Estimated by a model fitted to DFT

| Formula | Functional | Work of separation [J/m²] |
|---|---|---|
| film of cubic YIr$_{2}$ (111) on α-Pt$_{2}$Si (101) | surrogate r2SCAN+rVV10 | 3.24 |
| film of orthorhombic Cu$_{3}$Sn (001) on tetragonal Sr$_{2}$Nb$_{5}$O$_{9}$ (001) | surrogate r2SCAN+rVV10 | 1.24 |